Machine-learning estimates, not calculations

{"compound": "P4/mmm CoPt(101) grown on Pbca PdS2(001)", "method": "estimated r2SCAN+rVV10", "remark": "this method failed a lab check: work of separation", "work of separation [J/m2]": 1.23}
{"compound": "P4/mbm KAlF4(001) grown on I4/mmm Rb2CaH4(001)", "method": "estimated r2SCAN+rVV10", "work of separation [J/m2]": 0.25}
{"compound": "Pnma ZrPtGe(101) on P4/mmm TiAl(001)", "method": "estimated r2SCAN+rVV10", "work of separation [J/m2]": 4.47}
{"compound": "Al3Sc(111) on CoSi2(111) (fluorite structure)", "method": "estimated r2SCAN+rVV10", "remark": "this method has passed no lab check, and failed one on pairs that react", "work of separation [J/m2]": 2.7}
{"compound": "Fm-3m Pt(110) grown on P2/c InNbO4(010)", "method": "estimated r2SCAN+rVV10", "remark": "this method failed a lab check: work of separation", "work of separation [J/m2]": 1.48}
{"compound": "P6_3/mmc Ta4AlC3(0001) grown on I-42d CuInS2(101)", "method": "estimated r2SCAN+rVV10", "remark": "this method failed a lab check: work of separation", "work of separation [J/m2]": 2.68}
{"compound": "MgO(110) covered by Au(111)", "method": "estimated r2SCAN+rVV10", "remark": "this method failed a lab check: a work of adhesion's change between two substrates", "work of separation [J/m2]": 1.3}
{"compound": "Cmcm ZrGe2(010) on Pnma SrRuO3(100)", "method": "estimated r2SCAN+rVV10", "work of separation [J/m2]": 2.96}
{"compound": "Fm-3m Au(111) grown on P6_3/mcm Ta5N6(0001)", "method": "estimated r2SCAN+rVV10", "work of separation [J/m2]": 2.81}
{"compound": "Pbcn W2C(101) grown on P6_3mc CdS(10-10)", "method": "estimated r2SCAN+rVV10", "remark": "this method failed a lab check: work of separation", "work of separation [J/m2]": 2.28}
{"compound": "Fm-3m Al(110) grown on I-42m Cu2CdGeSe4(001)", "method": "estimated r2SCAN+rVV10", "remark": "this method failed a lab check: work of separation", "work of separation [J/m2]": 0.99}
{"compound": "P6_3/mmc V2AlC(0001) grown on P-3m1 Sm2O2S(0001)", "method": "estimated r2SCAN+rVV10", "remark": "this method failed a lab check: work of separation", "work of separation [J/m2]": 2.5}